C2/c SrSiO3(10-1) on P-4m2 Si3Ge(112) [diamond structure (110)]
functional: ML-r2SCAN+rVV10 with HSE06 band edges
valence band lineup (SrSiO3 measured from Si3Ge): -4.54 eV